ML-r²SCAN+rVV10 with HSE06 band edges gives cubic scandium trialuminide (100) deposited on tetragonal AlInP2(100) [zincblende (110)] (remark: this method failed a lab check) an n-type SBH of 0.95 eV.